# Neural-network predictions for possibly hypothetical materials

| Formula | Space group | Method | Estimated band gap [eV] |
|---|---|---|---|
| AgTiTe3 | P21/m | ML-DFT-HSE06 | 0.0 |
| Rb3Sb2PO9 | P1 | ML-DFT-HSE06 | 4.3 |
| Ga4Te3S | P63mc | ML-DFT-HSE06 | 1.1 |
| Ni8CdGeF20 | Cm | ML-DFT-HSE06 | 4.5 |